Estimates, from a fitted model

Columns: ML-estimated elastic constant C11 [gigapascals]; ML-estimated point of fusion [kelvins]; ML-estimated maximum zone-centre phonon frequency [cm⁻¹]; ML-estimated thermal conductivity κ [W/(cm K)]; ML-estimated Debye temperature [kelvin]
Sm₆Nb₃ClO₁₆: 208, 2214, 814, 0.0153, 402
hexagonal Al₀.₉₆Sc₀.₀₄N (P6₃mc): 363, 2573, 790, 0.299, 919
TlNiBr₃: 37.3, 814, 226, 0.0069, 136
Ta3Lu3Zn2O20Se2: 231, 1607, 898, 0.0191, 377
NbVFe: 314, 1740, 343, 0.175, 416
Ho₂Zr₂O₇: 316, 2556, 786, 0.0192, 516
Mn₂.₄₃Fe₀.₄₇Ca₀.₀₃Ba₀.₀₉Al₁.₉₈Si₃O₁₂: 304, 1701, 1009, 0.0422, 714
Ta₀.₉₅W₀.₀₅: 282, 3103, 189, 0.417, 265